Machine-learning estimates for real and hypothetical materials:

When HgLaRbTe3 [No. 63] is calculated with ML-r2SCAN and r2SCAN+rVV10, the high-frequency relative permittivity is 6.86.
We ran ML-HSE06, on the structure from r2SCANh on LiFeGeMoN2O3 [No. 194] and found that its high-frequency dielectric constant (HSE06) is 7.36.